Rough figures, taken from calculations and perturbed at random

compound & space group & system & theory & remark & result \\
\hline
β-CSi & - & N–vacancy defect pair (NC–VSi) & approximate hybrid DFT (HSE06) & v_Si can rearrange into a lower defect & binding energy (positive if they attract) (between neutral defects) 2.57 eV \\
HfO$_4$Zr & Pc, no. 7 & Al–vacancy defect pair (AlZr–VO), ordered alloy & approximate hybrid DFT (HSE06) & - & binding energy (positive if they attract) (Al_Zr(-1) + v_O(+1) → Al_Zr–v_O(0)) 0.91 eV \\
diamond-cubic Ge & Fd-3m & Bi on Ge's site next to In on Ge's site & approximate hybrid DFT (HSE06) & - & binding energy (positive if they attract) (Bi_Ge(+1) + In_Ge(-1) → Bi_Ge–In_Ge(0)) 0.42 eV \\
GaN & - & Ge–H defect pair ($\mathrm{Ge_{Ga}}$–$\mathrm{H_{i}}$) & approximate hybrid DFT (HSE06) & - & binding energy (positive if they attract) (between neutral defects) 1.02 eV \\
baddeleyite (O$_2$Zr) & - & Ca–La defect pair (CaZr–LaZr) & approximate hybrid DFT (HSE06) & the host may rearrange around Ca_Zr–La_Zr(0); the host may rearrange around Ca_Zr(0) & binding energy (positive if they attract) (Ca_Zr(0) + La_Zr(0) → Ca_Zr–La_Zr(0)) 0.45 eV \\
monoclinic HfO$_2$ & - & C–W defect pair (CO–WHf) & approximate hybrid DFT (HSE06) & C_O–W_Hf can rearrange into a lower defect & binding energy (positive if they attract) (C_O(+1) + W_Hf(+1) → C_O–W_Hf(+2)) 1.85 eV \\
OZn & - & Li–H defect pair ($\mathrm{Li_{Zn}}$–$\mathrm{H_{i}}$) & approximate hybrid DFT (HSE06) & Li_Zn probably holds its hole too weakly here & binding energy (positive if they attract) (Li_Zn(-1) + H_i(+1) → Li_Zn–H_i(0)) 1.01 eV \\
quartz (O$_2$Si) & P3$_2$21, no. 154 & oxygen–silicon divacancy (VO–VSi) & approximate hybrid DFT (HSE06) & - & binding energy (positive if they attract) (v_O(0) + v_Si(-1) → v_O–v_Si(-1)) 5.2 eV \\
Si & - & Al–C defect pair ($\mathrm{Al_{Si}}$–$\mathrm{C_{i}}$) & approximate hybrid DFT (HSE06) & Al_Si–C_i(+1) can rearrange into a lower defect; Al_Si–C_i can rearrange into a lower defect & binding energy (positive if they attract) (Fermi level at the valence band's top) 1.36 eV \\
AlN & - & Sc–vacancy defect pair (ScAl–VN) & approximate hybrid DFT (HSE06) & - & binding energy (positive if they attract) (Sc_Al(0) + v_N(+1) → Sc_Al–v_N(+1)) 0.36 eV \\
2H-MoS$_2$ & - & C–Cl defect pair (CS–ClS) & approximate hybrid DFT (HSE06) & - & binding energy (positive if they attract) (Fermi level at the valence band's top) 0.04 eV \\
β-N$_4$Si$_3$ & - & Hf–vacancy defect pair (HfSi–VN) & approximate hybrid DFT (HSE06) & - & binding energy (positive if they attract) (between neutral defects) 2.61 eV \\
zircon-type HfO$_4$Si & - & H–H defect pair ($\mathrm{H_{i}}$–$\mathrm{H_{i}}$) & approximate hybrid DFT (HSE06) & - & binding energy (positive if they attract) (between neutral defects) 4.01 eV \\